Ca2Ga2Ni7Zn4 (Imma) / ML-r²SCAN / isochoric specific heat at 298 K: 0.392 J/(g K)
AgAsS3 (C2/m) / ML-r2SCAN+rVV10 / isochoric specific heat at 298 K: 0.406 J/(g K)